Estimates from a network trained on simulations for possibly hypothetical materials (not simulated directly):

Formula, Space group, Theory, E_f [eV atom⁻¹]
Ba6Sr6Ca2MgAl, "I-4m2, tetragonal", ML-DFT (r2SCAN), -0.01
CsInNpBr6, "P312, trigonal", ML-r2SCAN+U, -1.53
Sr5Sc12ZnNi2, "Imm2, orthorhombic", ML-DFT (r2SCAN), 0.02
TaMn4Pt, F-43m, ML-DFT (r2SCAN), -0.15
Ra3Hf4Ta4O21, "Cmcm, orthorhombic", ML-DFT (r2SCAN), -3.44
HfMgSb, Pnma, ML-DFT (r2SCAN), -0.35
ordered Zn0.625Mg0.375, "P-31m, trigonal", ML-DFT (r2SCAN), -0.04
CsKMnBr4, "P21/m, monoclinic", ML-r2SCAN+U+rVV10, -1.69